- B4Se3S3 [P-62c]: ML-HSE electronic permittivity 5.06
- ZnVO(AsO4) [Pnma]: ML-DFT-LDA electronic permittivity 4.21